Surrogate-model predictions

ZrO2 [P42/nmc], S_O bound to a nearest-neighbour O vacancy carrying total charge +2, tetragonal
functional: estimated r2SCAN
hopping barrier for long-range diffusion: 1.64 eV

ZnS, +2 state of mobile interstitial W, zinc-blende
functional: surrogate HSE06
migration enthalpy: 1.17 eV

HfO2 [Pca21], vacancy-mediated I diffusion, polar orthorhombic, on O's site, paired with a vacancy of O, charge +1
functional: surrogate HSE06
energy barrier for diffusion (excluding formation): 2.96 eV

CaF2, Sc substituting Ca and migrating via a Ca vacancy carrying total charge -1, fluorite-type
functional: ML-predicted r2SCAN
migration enthalpy: 2.52 eV

Ge, interstitial Ga atom [-1], diamond-cubic
functional: estimated HSE06
migration energy: 0.87 eV

3C-SiC, +2 state of S(Si) diffusing via V(Si)
functional: ML-estimated HSE06
migration barrier: 6.64 eV

Si2N2O [Cmc21], interstitial arsenic diffusion, orthorhombic, charge 0
functional: estimated r2SCAN
migration barrier: 0.78 eV

GaP [F-43m], Mn migration by the interstitial mechanism, zinc-blende, charge +3
functional: surrogate r2SCAN
activation energy for migration: 1.19 eV

InP [F-43m], substitutional Sr on the In sublattice diffusing with a In vacancy in the -4 charge state, zinc-blende
functional: surrogate HSE06
kinetic barrier to long-range diffusion: 2.07 eV

rock-salt TiN, Sr_Ti–V_Ti complex
functional: estimated r2SCAN
kinetic barrier to long-range diffusion: 4.13 eV

C, interstitial B atoms in the -2 charge state, diamond-cubic
functional: ML-predicted r2SCAN
diffusion barrier: 2.44 eV

LiTaO3, Mn interstitial in the +2 charge state, rhombohedral
functional: ML-predicted r2SCAN
migration enthalpy: 1.48 eV

GaN [P63mc], Zr_int carrying total charge +2, wurtzite
functional: ML-HSE06
migration energy: 1.69 eV

wurtzite BeO, Br(i)(-1)
functional: surrogate r2SCAN
migration barrier: 1.7 eV

ZnTe [F-43m], Br(i) carrying total charge +3, zinc-blende
functional: ML-HSE06
hopping barrier for long-range diffusion: 1.17 eV

β-Ga2O3, Ba in interstitial configuration, q = +2
functional: ML-predicted r2SCAN
diffusion barrier: 1.14 eV